Task: estimate the ML-r2SCAN result for titanium tantalum selenide (Ti2TaSe4) (C2/m).
Answer: enthalpy of formation -1.15 eV/atom

Task: estimate the ML-r2SCAN+rVV10 result for TiSSe2O8 (Pc).
Answer: predicted band gap Eg 2.53 eV

Task: estimate the ML-r2SCAN with hybrid band edges result for amorphous Dy0.8Hf0.2O1.6 on GaN (remark: a learned potential made the glass; this method failed a lab check; 4f levels left out).
Answer: electron tunneling barrier 1.44 eV

Q: What does ML-r2SCAN+U give for OsN3F2 (P-1)?
A: The enthalpy of formation is -0.82 eV/atom.